Surrogate-model predictions

## Pnma Cr3C(001) on P-3m1 TiTe2(0001)
estimated r²SCAN+rVV10 results
ideal work of separation: 1.98 J/m²

## nickel(100)/aluminum antimonide (110) interface
estimated r²SCAN+rVV10 results
remark: this method failed a lab check: work of separation
ideal work of separation: 2.57 J/m²

## TiPtGe(100)/barium bismuthate (111) interface
estimated r²SCAN+rVV10 results
ideal work of separation: 2.83 J/m²

## P63/mmc Ti3SiC2(10-12) on P3121 IrGe4(10-11)
estimated r²SCAN+rVV10 results
ideal work of separation: 2.23 J/m²

## zinc indium telluride (100)/DyNiSb(100) interface
estimated r²SCAN+rVV10 results
ideal work of separation: 1.3 J/m²

## Ti₄O₅(101)/strontium zinc oxide (001) interface
estimated r²SCAN+rVV10 results
remark: this method failed a lab check: work of separation
ideal work of separation: 2.51 J/m²

## holmium monotelluride (100)/hexagonal niobium nitride (10-12) interface
estimated r²SCAN+rVV10 results
ideal work of separation: 2.74 J/m²

## calcium bromide (110)/calcium metaniobate (100) interface
estimated r²SCAN+rVV10 results
ideal work of separation: 0.28 J/m²

## strontium disulfide (112)/lanthanum indate (100) interface
estimated r²SCAN+rVV10 results
ideal work of separation: 1.41 J/m²

## cobalt(0001)/B-terminated titanium diboride (0001) (aluminium diboride structure)
estimated r²SCAN+rVV10 results
remark: this method has passed no lab check, and failed one on pairs that react
ideal work of separation: 5.17 J/m²

## ruthenium dioxide (110)/potassium bromate (11-20) interface
estimated r²SCAN+rVV10 results
remark: this method failed a lab check: work of separation
ideal work of separation: 1.28 J/m²

## zirconium monotelluride (10-11)/calcium orthovanadate (100) interface
estimated r²SCAN+rVV10 results
remark: this method failed a lab check: work of separation
ideal work of separation: 1.68 J/m²

## P21/c Ba2Bi2O5(100) on P-3m1 SnS2(0001)
estimated r²SCAN+rVV10 results
ideal work of separation: 0.27 J/m²

## Ir₃Si(101)/YCu₅(11-21) interface
estimated r²SCAN+rVV10 results
ideal work of separation: 4.06 J/m²

## copper niobium selenide (100)/PZT 50/50 (110) [perovskite (100)] interface
estimated r²SCAN+rVV10 results
ideal work of separation: 0.93 J/m²

## P63/mmc Mo2GaC(0001) on Fm-3m VH2(111)
estimated r²SCAN+rVV10 results
ideal work of separation: 4.95 J/m²